Machine-learning estimates for possibly hypothetical materials (not simulated directly):

We ran ML-r2SCAN+rVV10 on Br8CaGe3 (R-3m) and found that its mn* parallel to the (001) plane is 0.30 m₀.